1. Mg (0001)/Si-terminated V3Si (111): ML-r²SCAN+rVV10 (remark: this method failed a lab check) work of separation 2.11 J/m²
2. As2O7Ti in C2/c, Mo on the As site (Mo_{As}): ML-DD-RSH-CAM (remark: further charges may be stable) transition level above valence band (+1/0) 4.57 eV